Ba<sub>2</sub>MgPd<sub>3</sub>Sb<sub>4</sub> (P-4m2)
functional: ML-r2SCAN meta-GGA
imaginary part of the dielectric constant at a wavelength of 633 nm: 6

Hf<sub>4</sub>GaPN<sub>2</sub> (P-6m2)
functional: ML-r2SCAN meta-GGA
imaginary part of the dielectric constant at a wavelength of 633 nm: 21